Machine-learning estimates, not calculations

Within ML-estimated HSE06, the Re_Hf-N_i pair in monoclinic HfO2 is found to have a charge-conserving binding energy for Re_Hf(+3) + N_i(+2) → Re_Hf–N_i(+5) of -1.32 eV.
The 0 state of N_C bound to a nearest-neighbour C vacancy in 4H-SiC was studied in ML-predicted r2SCAN, where its activation energy for migration equals 3.82 eV.